Estimates, from a fitted model

ML-estimated lattice constant c [Å]:
Te5P12Rh19 (P-62m, No. 189) | 4.982
Be4B0.95Al0.05 (P4/nmm, No. 129) | 6.89
SrNdFeCuO5 (P4mm, No. 99) | 8.17
R-3m Ca2GePt3 | 12.22
MgIn2As2 (P63/mmc, No. 194) | 19.15
I41/amd SiTeS4 | 9.79
I4/mmm Ga2Pd5Sc | 12.75
SrTbZnFeO5 (P4mm, No. 99) | 9.32